Approximate values from a learned model for known or invented materials (not first-principles results):

We ran ML-DFT-LDA on tetragonal BaZr₂₀Al₃ (space group I4/m, no. 87) and found that its B0 is 90 GPa.